Estimates for ideal, clean interfaces

Y(0001) on C(111) (diamond structure)
functional: estimated r2SCAN+rVV10
remark: this method failed its lab check
reversible work per unit area to separate the interface into two free surfaces: 2.31 J m⁻²

NiSb (10-10) on top of TiSi (210)
functional: estimated r2SCAN+rVV10
work per unit area to separate the interface into two free surfaces: 1.59 J m⁻²

Ti-terminated Ti3SiC2 (0001) (312 MAX structure)/Ir (111) interface
functional: estimated r2SCAN+rVV10
remark: this method has passed no lab check, and failed one on pairs that react
reversible work per unit area to separate the interface into two free surfaces: 6.11 J m⁻²

SrMg2As2 (0001) on top of AlP (110)
functional: estimated r2SCAN+rVV10
work per unit area to separate the interface into two free surfaces: 0.89 J m⁻²

CrO2 (100) on top of ZrW2 (111)
functional: estimated r2SCAN+rVV10
work per unit area to separate the interface into two free surfaces: 3.78 J m⁻²

tetragonal YSi2 (001) on top of Sr2Ge (001)
functional: estimated r2SCAN+rVV10
remark: this method failed a lab check: work of separation
work per unit area to separate the interface into two free surfaces: 1.36 J m⁻²

hexagonal YSi2 (11-20) on top of BaH2 (001)
functional: estimated r2SCAN+rVV10
remark: this method failed a lab check: work of separation
work per unit area to separate the interface into two free surfaces: 0.95 J m⁻²

R-3m PtTe(0001) on Cmc21 Al4CO4(110)
functional: estimated r2SCAN+rVV10
remark: this method failed a lab check: work of separation
work per unit area to separate the interface into two free surfaces: 0.35 J m⁻²

Ti2GaN (0001) on top of HgF2 (111)
functional: estimated r2SCAN+rVV10
remark: this method failed a lab check: work of separation
work per unit area to separate the interface into two free surfaces: 5.23 J m⁻²

Fm-3m Rh2P(111) on P-3m1 La2O2S(0001)
functional: estimated r2SCAN+rVV10
remark: this method failed a lab check: work of separation
work per unit area to separate the interface into two free surfaces: 1.56 J m⁻²

PdGa (110) on top of Pt3Si (10-1)
functional: estimated r2SCAN+rVV10
work per unit area to separate the interface into two free surfaces: 3.29 J m⁻²

Pt(111) on NiSi(011) (MnP structure)
functional: estimated r2SCAN+rVV10
remark: this method has passed no lab check, and failed one on pairs that react
reversible work per unit area to separate the interface into two free surfaces: 4.05 J m⁻²

Pt(111) on SrMoO3(110) (cubic perovskite structure)
functional: estimated r2SCAN+rVV10
remark: this method has passed no lab check, and failed one on pairs that react
reversible work per unit area to separate the interface into two free surfaces: 2 J m⁻²

Rb2PtCl6 (111) on top of RbDyS2 (0001)
functional: estimated r2SCAN+rVV10
work per unit area to separate the interface into two free surfaces: 0.35 J m⁻²

CaPtO3 (010) on top of TlBiS2 (10-14)
functional: estimated r2SCAN+rVV10
work per unit area to separate the interface into two free surfaces: 1.48 J m⁻²

Nb4O5 (101) on top of ZrPtGe (001)
functional: estimated r2SCAN+rVV10
work per unit area to separate the interface into two free surfaces: 2.9 J m⁻²

ZrSi (111) (FeB structure)/Cu (111) interface
functional: estimated r2SCAN+rVV10
remark: this method has passed no lab check, and failed one on pairs that react
reversible work per unit area to separate the interface into two free surfaces: 2.83 J m⁻²

Fm-3m Li2S(111) on Fm-3m PbTe(111)
functional: estimated r2SCAN+rVV10
work per unit area to separate the interface into two free surfaces: 0.31 J m⁻²

MnAs (10-10) on top of V2AlC (0001)
functional: estimated r2SCAN+rVV10
work per unit area to separate the interface into two free surfaces: 3.13 J m⁻²

Al-terminated Nb2AlC (0001) (211 MAX structure)/Re (0001) interface
functional: estimated r2SCAN+rVV10
remark: this method has passed no lab check, and failed one on pairs that react
reversible work per unit area to separate the interface into two free surfaces: 4.44 J m⁻²

PtGe2 (101) on top of ScVO4 (100)
functional: estimated r2SCAN+rVV10
remark: this method failed a lab check: work of separation
work per unit area to separate the interface into two free surfaces: 0.76 J m⁻²

cubic TaN (100) on top of Pd2B (010)
functional: estimated r2SCAN+rVV10
work per unit area to separate the interface into two free surfaces: 2.34 J m⁻²

Cmcm ScSi(010) on P63/mmc MoTe2(0001)
functional: estimated r2SCAN+rVV10
remark: this method failed a lab check: work of separation
work per unit area to separate the interface into two free surfaces: 0.87 J m⁻²

YPt3 (100) on top of ZnSe (100)
functional: estimated r2SCAN+rVV10
remark: this method failed a lab check: work of separation
work per unit area to separate the interface into two free surfaces: 2.21 J m⁻²

P6/mmm TaB2(10-12) on Fm-3m LiF(100)
functional: estimated r2SCAN+rVV10
remark: this method failed a lab check: work of separation
work per unit area to separate the interface into two free surfaces: 0.93 J m⁻²

PtSi (011) on top of Nb6C5 (110)
functional: estimated r2SCAN+rVV10
work per unit area to separate the interface into two free surfaces: 3.06 J m⁻²

LiF (110) (rock salt structure)/Pt (111) interface
functional: estimated r2SCAN+rVV10
remark: this method failed a lab check: a work of adhesion's change between two substrates
reversible work per unit area to separate the interface into two free surfaces: 0.62 J m⁻²

Zn (0001) on top of BaSnO3 (110)
functional: estimated r2SCAN+rVV10
remark: this method failed a lab check: work of separation
work per unit area to separate the interface into two free surfaces: 1.08 J m⁻²

HgF2 (110) on top of K2O (111)
functional: estimated r2SCAN+rVV10
work per unit area to separate the interface into two free surfaces: 1.08 J m⁻²

P4/mmm TiAl(110) on P63/mmc Zr2InN(0001)
functional: estimated r2SCAN+rVV10
work per unit area to separate the interface into two free surfaces: 3.77 J m⁻²

I4/mmm TaNi2(001) on C2/m Sc2Si2O7(010)
functional: estimated r2SCAN+rVV10
remark: this method failed a lab check: work of separation
work per unit area to separate the interface into two free surfaces: 1.62 J m⁻²

Fm-3m Pt(111) on P21 HfZrO4(102) [ferroelectric hafnia (210)]
functional: estimated r2SCAN+rVV10
remark: this method failed a lab check: work of separation
work per unit area to separate the interface into two free surfaces: 1.52 J m⁻²